ML-r²SCAN predicts that the Li–Cd exchange defect in Li2CdP4O12 [#62] (charge: 0) has an antisite pair formation energy (nearby sites) of 0.90 eV.

ML-r²SCAN+rVV10 gives 66.7TiO2–23.5Ta2O5–9.9BaO glass (mol%) (remark: a learned potential made the glass) a dens. of 5.77 g/cm³.

ML-r²SCAN+rVV10 predicts that palladium(111) in contact with palladium silicide (11−21) (Fe2P structure) (remark: this method failed a lab check) has an ideal work of separation of 3.64 J m-2.

ML-r²SCAN+rVV10 predicts that zirconium nitride chloride monolayer in contact with arsenic(0001) has a work of separation without relaxation of 0.22 J m-2.

ML-HSE gives Sm substituting for Mn in MnMgTeSe [#160] (remark: further charges may be stable; 4f levels left out) a (+/0) donor level above the valence band of 2.22 eV.

ML-HSE predicts that glassy As34Ga66 (remark: a learned potential made the glass) has a predicted bandgap energy with band tails omitted of 1.90 eV.

ML-r²SCAN with HSE06 band edges predicts that AlGaN2(000-1) contacted by molybdenum disilicide (remark: this method failed a lab check) has a Schottky barrier height for electrons of 0.77 eV.

ML-r²SCAN predicts that Sr2(HF)2(AsF6)(HF2)2F [#95] has an electron effective mass of 1.31 m₀.

ML-r²SCAN predicts that the a-ZrO2/RhW interface (remark: a learned potential made the glass; this method failed a lab check) has a Φ_m,eff of 4.31 eV.

ML-r²SCAN+rVV10 predicts that P212121 BaSiO3(001) on I41/a BaWO4(001) (remark: this method failed a lab check) has an ideal work of separation of 0.78 J m-2.

ML-r²SCAN with HSE06 band edges predicts that zinc oxide (000-1) contacted by NbPt2 (remark: this method failed a lab check) has a Schottky barrier height for electrons of 0.41 eV.

ML-r²SCAN+rVV10 with HSE06 band edges predicts that yttrium orthosilicate (20-1) covered by hexagonal lanthanum(0001) (remark: this method failed a lab check) has a Schottky barrier height for electrons of 1.42 eV.

ML-r²SCAN gives a (201) slab of Y(SeH)2Al [#11] a surface energy per unit area of 0.42 J m-2.

ML-r²SCAN+rVV10 predicts that a film of magnesium iodide (0001) on Ag2HgSiS4(010) (Pc) (remark: this method failed a lab check) has an ideal work of separation of 0.19 J m-2.

ML-r²SCAN+rVV10 predicts that a film of nickel ferrite (010) [spinel (110)] on LiAlGe(110) (remark: this method failed a lab check) has an ideal work of separation of 2.31 J m-2.

ML-r²SCAN with HSE06 band edges predicts that Hf3Ge2 on AlN(0001) (remark: this method failed a lab check) has a Schottky barrier height for electrons of 2.05 eV.

ML-HSE gives Al substituting for Sn in ordered BeSn0.5Si0.5As2 [#82] (remark: further charges may be stable) a (0/−) acceptor level above the valence band of 0.03 eV.

ML-r²SCAN gives the (111) surface of MgBi2S4 [Fd-3m] a surface energy per unit area of 0.38 J m-2.

ML-r²SCAN gives a (100) slab of Ti3Pt2Zn [#51] a surface energy per unit area of 1.81 J m-2.

ML-r²SCAN+rVV10 gives a (331) slab of half-Heusler DyPtSb a surface energy per unit area of 1.57 J m-2.

ML-r²SCAN predicts that LiInAlSbO6 [#33] has a static relative permittivity of 11.8.

ML-r²SCAN predicts that the a-SiO2/a-HfO2 interface with Mg–Ti oxide interlayer (cation ratio 50:50) (remark: a learned potential made the glass; this method failed a lab check; the HfO2 is largely crystalline) has a threshold voltage shift of -0.180 V.

ML-r²SCAN+U+rVV10 predicts that MnTe2(BO3)2 [#12] has a hole mass of 1.23 m₀.

ML-r²SCAN gives InGaP2(001) contacted by Yb3Si5 an interfacial energy of -0.06 J m-2.

ML-r²SCAN gives amorphous SiO2/HfO2 with an oxide layer of 75% C and 25% Lu (remark: a learned potential made the glass; this method failed a lab check; the HfO2 is largely crystalline) a threshold voltage shift of -0.460 V.

ML-HSE predicts that CaVF4 [#109] has an ε_inf of 2.12.

an ML model of a dielectric-dependent hybrid+SOC predicts that the lead hafnate–sodium niobate heterointerface, pseudomorphic on PbTiO3(001) (remark: this method failed a lab check) has a valence band offset (first layer relative to the second layer) of 0.88 eV.

ML-r²SCAN+rVV10 with HSE06 band edges predicts that a missing Te atom in SrZnTe2 [#31] (remark: further charges may be stable) has a (0/−) acceptor level above the valence band of 1.55 eV.

ML-r²SCAN predicts that Nb solute in Ni at 650 K has a grain boundary segregation free energy of -0.61 eV.

ML-r²SCAN+rVV10 gives a film of SrSi6N8(100) on dicobalt boride (110) (remark: this method failed a lab check) an ideal work of separation of 3.07 J m-2.

ML-r²SCAN+rVV10 gives double-layer GeAc2Se4 (remark: this method failed a lab check) a W_sep of 0.318 J m-2.

ML-r²SCAN gives InAlP2(110) contacted by Zr3Cu4Si2 an interfacial energy of 0.31 J m-2.